amorphous Cu66Fe34 oxynitride with 14% N by ML-r2SCAN+rVV10 (remark: a learned potential made the glass) => energy of formation from the elements -1.10 eV atom⁻¹
B2 Ge1 La2 O10 Ti1 [C2/m] by ML-r2SCAN meta-GGA => mh* 3.6 m0
Ti2AlN/Ga2AsP(110) interface by ML-r2SCAN meta-GGA => specific interfacial energy -0.40 J/m²
B4 Ga1 K5 Sr10 Te20 [P21] by ML-r2SCAN+rVV10 => estimated energy gap 1.55 eV
B3 O6 Pa1 [P21/c] by ML-r2SCAN meta-GGA => estimated energy gap 0.57 eV
c-BN(110) with a cubic V3Sn(100) overlayer by ML-r2SCAN+rVV10 with HSE06 band edges (remark: this method failed a lab check) => electron Schottky barrier 2.87 eV
Pd/AlP(001) interface by ML-r2SCAN meta-GGA => specific interfacial energy -1.47 J/m²
Zn(0001)/BaO-terminated BaTiO3(001) stack by ML-r2SCAN+rVV10 with HSE06 band edges => electron Schottky barrier 1.05 eV
O2 Sn1 Te1 Tl2(001) surface [Pnma] by ML-r2SCAN+rVV10 => ionization potential 4.62 eV
amorphous SiO2/HfO2 with an oxide layer of 50% La and 50% Mo by ML-r2SCAN meta-GGA (remark: a learned potential made the glass; this method failed a lab check; the HfO2 is largely crystalline) => Vth change -0.442 V
amorphous Bi–B–Li–O (32.1 at.% Bi, 5.4 at.% B, 4.2 at.% Li and 58.3 at.% O) by ML-r2SCAN+rVV10 (remark: a learned potential made the glass) => energy of formation from the elements -1.50 eV atom⁻¹
Ca2In/Si(111) interface, with Ir segregated at the interface by ML-r2SCAN with HSE06 band edges (remark: this method failed a lab check) => electron Schottky barrier 0.56 eV
Cr1 Ir4 Ta4 [I4/mmm] by ML-r2SCAN meta-GGA => heat of formation -0.52 eV atom⁻¹
amorphous GaSiAsTe (atomic ratio Ga:Si:As:Te = 3:16:72:9) by ML-r2SCAN+D3 (remark: a learned potential made the glass) => form. energy -0.01 eV atom⁻¹
amorphous As20Ga13In7Se60 by ML-r2SCAN with HSE06's shift (remark: a learned potential made the glass; this method failed a lab check) => estimated band gap energy by the Tauc method 1.53 eV
Ni1 O4 V1(010) surface [P2/c] by ML-r2SCAN meta-GGA => surface energy γ 0.71 J/m²
Ge1 N1 Na1 O7 U2 [I-4] by ML-r2SCAN meta-GGA => isotropic average of the lattice thermal conductivity tensor at 300 K without isotopic disorder (phonon Boltzmann equation, r2SCAN meta-GGA) 2.53 W/m-K
Fm-3m TaC(100) on I-42m Cu2HgSiTe4(001) by ML-r2SCAN+rVV10 with HSE06 band edges (remark: this method failed a lab check) => electron Schottky barrier 0.10 eV
monolayer SnS on a Cu(110) electrode by ML-r2SCAN+rVV10 with HSE06 band edges (remark: this method failed a lab check) => electron Schottky barrier 0.72 eV
S2 Te1 Tl6(2-1-13) surface [P31m] by ML-r2SCAN+rVV10 => surface energy γ 0.31 J/m²
FeAl/SiGe(110) interface by ML-r2SCAN with HSE06 band edges (remark: this method failed a lab check) => electron Schottky barrier 0.59 eV
Mo2 Nb3 [I4/mmm], Mo–Nb antisite pair, charge: 0 by ML-r2SCAN meta-GGA => site-exchange energy for two neighboring atoms 0.05 eV
Rb11 Sb1 Te4(001) surface [I4/m] by an ML model of the study of adsorption in HSE06 (starting from r2SCAN+rVV10's structures) => CO adsorption energy (HSE06) -0.33 eV
I2 O11 Te2 [P21/c] by ML-r2SCAN+rVV10 => heat of formation -0.64 eV atom⁻¹
Y3Si5/AlN(10-10) interface by ML-r2SCAN meta-GGA => specific interfacial energy 1.46 J/m²
a-Te0.76Si0.13Sb0.11 by ML-r2SCAN+D3 (remark: a learned potential made the glass) => estimated electronic gap not counting tail states 1.03 eV
O10 Se1 Te1 Zr3 [Pmmn], temp. 300 K by ML-r2SCAN+rVV10 => isotope-pure lattice thermal conductivity (LTC) 3.6 W/m-K
Cu3Au(111)/baddeleyite-structured ZrO2(−111) stack by ML-r2SCAN+rVV10 (remark: this method failed a lab check) => reversible work per unit area to separate the interface into two free surfaces 0.92 J/m²
monazite-type LaCrO4(010) surface by ML-r2SCAN+rVV10 => ionization potential 4.78 eV
Br4 Cd1 K2 [P21/m] by ML-r2SCAN+rVV10 => mh* 1.68 m0
Nb3C2S2 [P-3m1], (0001) surface by ML-r2SCAN meta-GGA => surface energy γ 0.05 J/m²
B2 Mn1 O8 Si2(001) surface [P21/c], from the bulk band edges by ML-HSE06 hybrid DFT => ionization potential 8.40 eV